Surrogate-model predictions for known or invented materials.

ML-HSE06 run on CsCl2 (space group I4_1/a, No. 88), (112) slab, from the bulk band edges finished: ionization potential = 7.26 eV
ML-r2SCAN with HSE06 band edges run on BaAl(BO3)F2 (space group P-62c, No. 190), silicon at the aluminum position, Δμ at the growth limit of lowest defect ΔHf (remark: further charges may be stable) finished: formation energy with Fermi level in mid gap = 0.24 eV
ML-r2SCAN run on PtIr7 (space group Fm-3m, No. 225), (111) slab finished: surface energy = 2.35 J/m²
ML-HSE06 run on Cu2Ga2Te3S (space group C2), Mg on Ga's site (remark: further charges may be stable) finished: transition level above valence band (0/-1) = 0.03 eV
ML-HSE06 run on K2Ge2O5 (space group P2_1/c, No. 14) finished: predicted band gap = 5.02 eV
ML-r2SCAN+rVV10 run on amorphous B52Nb48 at 1.972 g/cm³ (remark: a learned potential made the glass) finished: formation energy = -0.26 eV/atom
ML-r2SCAN run on AlSnSbO6 (space group P-31c) finished: energy of formation = -2.13 eV per atom
ML-HSE06 run on SrMg4P6 (space group I4_1/acd, No. 142), vacancy on the phosphorus sublattice (remark: further charges may be stable) finished: transition level above valence band (+1/0) = 1.63 eV
ML-r2SCAN run on KGaSnO4 (space group I-4, No. 82), (100) slab finished: ionization potential = 6.52 eV
an ML model of a dielectric-dependent hybrid + spin-orbit coupling run on CaZrO3–SrHfO3 heterointerface, (001) orientation, at the in-plane lattice constant of Ca0.5Pb0.5Zr0.5Sn0.5O3 (remark: this method failed a lab check) finished: electron barrier from the first layer into the second = 0.18 eV
ML-r2SCAN+rVV10 run on SrCaIn2Bi3 (space group C2/m) finished: plasma frequency = 2.41 eV
ML-GW (G0W0@HSE06) run on PbTi4(PO4)6 (space group R-3) finished: predicted band gap = 5.98 eV
ML-r2SCANh run on NaLiTh4Si12N22 (space group P4bm, No. 100) finished: energy of formation = -1.43 eV per atom
ML-HSE06 run on ZnAlSbTe (space group R3m, No. 160) finished: predicted band gap = 2.07 eV
ML-r2SCAN run on Hf2AgZn6 (space group P6/mmm, No. 191) finished: plasma frequency = 4.36 eV
ML-r2SCAN run on Al2Si (space group Fddd, No. 70), (001) slab finished: work function = 4.29 eV
ML-r2SCAN+rVV10 run on CoSi2 (110)/single-layer ZrSe2 junction finished: unrelaxed work of separation = 0.76 J/m²
ML-HSE06 run on amorphous As31Sb29Se40 (remark: a learned potential made the glass) finished: predicted gap without tail states = 1.68 eV
ML-r2SCAN with HSE06 band edges run on Sc3Si5 on Ge(111) (remark: this method failed a lab check) finished: electron barrier = 0.27 eV
ML-r2SCAN run on (Gd,Tc)Ox-inserted amorphous SiO2/HfO2 (inserted cations: 50% Gd, 50% Tc) (remark: a learned potential made the glass; this method failed a lab check; the HfO2 is largely crystalline) finished: threshold shift = -0.319 V
ML-r2SCAN run on Cr7Co (space group Im-3m, No. 229), neutral vacancy on the cobalt sublattice, μ_Co at the Co-rich limit finished: defect formation energy = 2.31 eV
ML-HSE06, on the structure from r2SCAN+U run on Ca2Ni2WBr2O12 (space group P-1, No. 2) finished: electronic permittivity = 3.60
ML-r2SCAN+U run on MnCO(PO4) (space group C2/m, No. 12) finished: mean electron mass = 3.2 electron masses
ML-r2SCAN run on HgTeS3 (space group P2_1, No. 4) finished: mean electron mass = 0.73 electron masses